Learned estimates of DFT results for materials that may not exist.

Q: What does an ML model of the study of a defect (r²SCAN, against HSE06's band edges) give for the point defect O_{N} in Mg3BN3 (space group P4/mmm) (remark: further charges may be stable)?
A: The defect formation energy E_f (EF at midgap, most favorable chemical potentials) is -0.62 eV.

Q: What does ML-r²SCAN+rVV10 with HSE06 band edges give for the point defect C_{As} in LaAs2 (space group P2_1/c) (in the growth regime where the defect forms most readily) (remark: further charges may be stable)?
A: The defect formation energy E^f for a mid-gap Fermi level is 3.55 eV.

Q: What does ML-r²SCAN+rVV10 with HSE06 band edges give for Ag on Cd's site in BaCdSe2 (space group Pmc21) (in the growth that favours it most) (remark: further charges may be stable)?
A: The defect formation energy E^f for a mid-gap Fermi level is 0.20 eV.

Q: What does ML-r²SCAN with HSE06 band edges give for the point defect V_{Cl} in Sc3O4Cl (space group Cmcm) (in the growth regime where the defect forms most readily) (remark: further charges may be stable)?
A: The defect formation energy E^f for a mid-gap Fermi level is -0.24 eV.